Values estimated by a neural network for real and hypothetical materials (not calculations)

Task: estimate the ML-r²SCAN+U and HSE06 result for NiFeNb4O12 in Cmmm.
Answer: n 2.36

Q: What does ML-DFT (r2SCAN) give for Ba4Ca2Si2Ge2Se7O7 in C2/c?
A: The n is 2.07.